Approximate values: calculated results with some random noise added.

For BiOCl on GaS (remark: this method failed a lab check: barrier for holes), the approximate r²SCAN+rVV10 with HSE06 band edges valence-band offset (bottom layer minus the top layer) is about 0.96 eV.
Evaluating the E_seg per defect for a Σ19(116) grain boundary in W, second form, with H for its roomy atom with approximate r²SCAN gives 1.21 eV.
Result for a-Ti0.50Si0.50/Si contact sample #17 with Si-site P in the film (site #7, neighbors 7 × Ti, 2 × Si), approximate HSE06+SOC level, E_seg relative to the bulk: -0.9 eV.
For the association energy for B(C)[-] + Mg(C)[0] ⇌ (B(C)-Mg(C))[-] (isolated defects minus complex) of the Mg–B complex (Mg(C)–B(C)) in diamond (carbon), approximate HSE06 yields 0.78 eV.
If you need the ΔE_seg (Si0.5Ge0.5 bulk → interface) for Al_Ge or Al_Si at the Si0.5Ge0.5/Ge(001) heterointerface (2D concentration of 1.55×10¹⁴ atoms per cm²) (remark: the alloy is an ordered stand-in), approximate r²SCAN gives -0.15 eV.
[approximate r²SCAN+rVV10 with HSE06 band edges] The valence-band offset (bottom layer minus the top layer) for a bilayer with In2Se3-oct on top of GeH (remark: unreliable, as it has next to no gap; this method failed a lab check: barrier for holes) is 1.32 eV.
[approximate r²SCAN] The ΔE_seg (Al0.25Ga0.75As bulk → interface) for H_i at the Al0.25Ga0.75As/GaAs(001) heterointerface (2D concentration of 1.56×10¹⁴ atoms per cm²) is 0.00 eV.
Going by approximate HSE06 (VASP, on a learned potential's structure, coarse mesh), the E_seg per defect for the Ir Σ5(210) STGB with S_Ir at the loose site should be -2.43 eV.
With the approximate HSE06 functional, the association energy for neutral pair from neutral constituents (isolated defects minus complex) for the Mo–F complex (Mo(In)–F(O)) in bixbyite diindium trioxide works out to about -0.40 eV.
Question: For substitutional Mg on the Zr site in monoclinic zirconium(IV) oxide, what is the metastable (0/-) charge transition level below the CBM in approximate HSE06? Answer: about 3.32 eV.
For Al on C's site next to N on C's site in C (Fd-3m), approximate r²SCAN gives the lowest obtained energy ΔE_min at 2.95 Å defect spacing and charge 0, measured from the closest-pair configuration as 2.05 eV.
We consider the In-for-Al or In-for-Ga substitution at the heterointerface of Al0.25Ga0.75N on (0001)-oriented GaN (2D concentration of 2.85×10¹⁴ atoms per cm²), for which the approximate r²SCAN ΔE_seg (Al0.25Ga0.75N bulk → interface) is 0.01 eV.
